Surrogate-model predictions

## tetragonal Ta2Ni(211) grown on rhombohedral B6As(10-11)
surrogate r²SCAN+rVV10 results
remark: this method failed a lab check: work of separation
work of separation: 4.2 J/m²

## trigonal Ti6O(0001) grown on β-Ta2N(0001)
surrogate r²SCAN+rVV10 results
work of separation: 6.6 J/m²

## cubic SrPd2(111) grown on rhombohedral RhF3(01-12)
surrogate r²SCAN+rVV10 results
remark: this method failed a lab check: work of separation
work of separation: 2.7 J/m²

## NiAl(110)/TiAl-terminated Ti3AlN(111) (antiperovskite type) interface
surrogate r²SCAN+rVV10 results
remark: this method has passed no lab check, and failed one on pairs that react
work of separation: 3.7 J/m²

## In(101)/MoSi2(110) (molybdenum disilicide type) interface
surrogate r²SCAN+rVV10 results
remark: this method has passed no lab check, and failed one on pairs that react
work of separation: 1.6 J/m²

## P4/mbm Mo3B2(201) on Fd-3m MgCu2(110)
surrogate r²SCAN+rVV10 results
work of separation: 3.5 J/m²

## fcc Al(110) grown on hexagonal V2AlC(0001)
surrogate r²SCAN+rVV10 results
work of separation: 3.9 J/m²

## orthorhombic Pd3B(110) grown on hexagonal Mo2GaC(10-12)
surrogate r²SCAN+rVV10 results
work of separation: 3.3 J/m²

## bcc V(100) grown on orthorhombic Nb2C(100)
surrogate r²SCAN+rVV10 results
work of separation: 4.7 J/m²

## P63/mmc Ti2GaC(0001) on Fm-3m CaS(100)
surrogate r²SCAN+rVV10 results
remark: this method failed a lab check: work of separation
work of separation: 1.4 J/m²

## monoclinic TaSe3(001) grown on orthorhombic K2PtS2(001)
surrogate r²SCAN+rVV10 results
remark: this method failed a lab check: work of separation
work of separation: 0.4 J/m²

## Ir(001)/BaWO4(001) (scheelite type) interface
surrogate r²SCAN+rVV10 results
remark: this method failed a lab check: a work of adhesion's change between two substrates
work of separation: 1.1 J/m²